Estimates for ideal, clean interfaces

Calculations on Fm-3m NbC(100) on P6422 TaSi2(0001) with ML-estimated r²SCAN+rVV10 yield a W_sep of 2.44 J m⁻².
With ML-estimated r²SCAN+rVV10, we obtain for orthorhombic CsO(010) on cubic OsSi(110) a W_sep of 1.18 J m⁻².
Calculations on tetragonal Ti4O5(001) on orthorhombic FeP2(010) with ML-estimated r²SCAN+rVV10 (remark: this method failed a lab check: work of separation) yield a W_sep of 2.06 J m⁻².
With ML-estimated r²SCAN+rVV10, we obtain for monoclinic CoGe(110) on hexagonal Ru(10-11) a W_sep of 4.46 J m⁻².